| crystal | space group | case | functional | remark | ionization potential [eV] |
|---|---|---|---|---|---|
| Ag2S2SiTe(001) | C2/m, no. 12 | - | ML-r2SCAN+rVV10 | - | 5.38 |
| ordered Rb0.25Na0.5Li0.25Ge0.5Si0.5(110) | Pmmn, no. 59 | - | ML-DFT (r2SCAN) | - | 2.75 |
| B3InN6SnZn(110) | P21, no. 4 | - | ML-DFT (r2SCAN) | - | 5.42 |
| O9Si4Sr(100) | C2, no. 5 | - | ML-r2SCAN+rVV10 | - | 7.20 |
| BaCe2CoS5(301) | I4/mcm, no. 140 | - | ML-DFT (r2SCAN) | - | 4.01 |
| RhSbS3 | P21/m | (10-1) surface | ML-r2SCAN+rVV10 | - | 5.24 |
| barium chloroiodide(001) | P4/nmm, no. 129 | - | ML-r2SCAN+rVV10 | - | 7.04 |
| LiNpS3Tl(010) | Cmcm, no. 63 | - | ML-r2SCAN+D4 | - | 4.61 |
| cadmium thioaluminate(10-10) | R32, no. 155 | - | ML-DFT (r2SCAN) | - | 6.44 |
| Mn3MoO6 | R-3 | (0001) surface | ML-r2SCAN+U | - | 4.34 |
| Gd3LuO6(111) | Ia-3, no. 206 | - | ML-DFT (r2SCAN) | - | 5.37 |
| BaBeCa2O4(101) | I-42m, no. 121 | - | ML-DFT (r2SCAN) | - | 3.63 |
| K2Te2Zn(100) | I-42d, no. 122 | - | ML-r2SCAN+rVV10 | - | 4.33 |
| AuS3SnY(010) | Cmcm, no. 63 | - | ML-r2SCAN+rVV10 | - | 5.04 |
| Al2CaLi2MgN4(100) | P-1, no. 2 | - | ML-DFT (r2SCAN) | - | 2.94 |
| Al3GaO4 | Pmn21 | (110) surface | ML-DFT (r2SCAN) | - | 5.28 |
| Al2WN4 | I-42d | (110) surface | ML-DFT (r2SCAN) | - | 6.38 |
| Se4Ti(11-1) | C2/c, no. 15 | - | ML-r2SCAN+rVV10 | - | 5.10 |
| ordered NaTa0.5Nb0.5O2(100) | Pmma, no. 51 | - | ML-r2SCAN+rVV10 | - | 2.15 |
| C14H16O8S | P21 | (100) surface | ML-DFT (r2SCAN) | - | 5.80 |
| NaNbTeS | P63mc | (11-20) surface | ML-r2SCAN+rVV10 | - | 3.91 |
| boron subarsenide(10-11) | R-3m, no. 166 | - | ML-DFT (r2SCAN) | - | 5.99 |
| AcAg8O16Tm7(14-1) | P2/m, no. 10 | - | ML-DFT (r2SCAN) | 4f levels left out | 4.98 |
| NiO4SnZn(001) | P4122, no. 91 | - | ML-DFT (r2SCAN) | - | 5.44 |